Sr4Ga (Pm-3m) | ML-DFT-r2SCAN | R at the reflectance dip: 40.0 %
hexagonal Zr5Pb3O (P6_3/mcm, hexagonal) | ML-DFT-r2SCAN | largest intraband plasma frequency: 3.38 eV
hexagonal Th3Ir2Pd3 (P-62m, hexagonal) | ML-DFT-r2SCAN | bulk modulus: 135 GPa
tetragonal Nb3ZnCo8B8Se3 (I-4m2, tetragonal) | ML-DFT-r2SCAN | elastic tensor component C13: 42 GPa
tetragonal Al2PAs (P-4m2, tetragonal) | ML-r2SCAN + SOC | CB spin splitting: 0.0 meV
tetragonal GdRu2As2 (I4/mmm, tetragonal) | ML-DFT-r2SCAN | reflectivity at 633 nm: 47.1 %
ZnSe0.625Te0.375–Hg0.4375Mg0.5625Se heterointerface grown on InP(110) | ML-HSE06 + SOC | predicted band gap Eg of ZnSe0.625Te0.375: 1.77 eV
BaSc2(ThO3)4 (P-1) | ML-DFT-r2SCAN | lattice contribution to the permittivity ε_latt: 18.6